Estimates only: a machine-learned model predicted what each named method would give, and no value below is a calculation or measurement. Some random noise has been added.

For the interstitial detachment energy (cost of moving the added interstitial far from the cluster, all species neutral) of the complex formed when the ruthenium interstitial joins a cluster of three Si substituted next to a vacancy in α-Ge, ML-hybrid DFT (HSE06) yields about 4.80 eV.
Estimated complex binding energy (energy cost of separating the pair) for neutral defects for the complex formed by a N dopant on a Ge site and a Ta dopant on a Si site (N<sub>Ge</sub>–Ta<sub>Si</sub>) in zinc blende Si<sub>0.5</sub>Ge<sub>0.5</sub> (ordered alloy) (ML-hybrid DFT (HSE06)): 2.4 eV.
Our ML-hybrid DFT (HSE06) estimate of the binding energy E<sub>b</sub> (neutral pair from neutral constituents, isolated defects minus complex) for the (As<sub>Si</sub> + Cd<sub>Ge</sub>) complex in zinc blende SiGe (F-43m, cubic, alloy with ordered site occupancy) is 2.09 eV.
Turning to the complex formed when an interstitial hafnium atom joins the InV complex in diamond-cubic Ge (Fd-3m, No. 227), the ML-hybrid DFT (HSE06) interstitial binding energy (relative to the existing neutral cluster and a distant neutral interstitial, positive if bound) amounts to 2.7 eV.
In the ML-hybrid DFT (HSE06) description of a zirconium interstitial adjacent to an yttrium atom occupying a germanium lattice site in zinc-blende SiGe (F-43m, modeled as an ordered alloy), the binding energy of the complex for neutral defects (energy released on pairing) is 2.4 eV.
If you need the binding energy (positive if they attract) (between neutral defects) for a pair made of a B interstitial and an Al dopant on a Si site in zinc-blende Si0.5Ge0.5 (ordered alloy structure), ML-hybrid DFT (HSE06) gives 1.7 eV.
The ML-hybrid DFT (HSE06) result for the interstitial-to-cluster binding energy of a single niobium interstitial added to a vacant site bordered by two B in substitutional positions in Ge (germanium) (remark: all defects neutral) is about 4.4 eV.
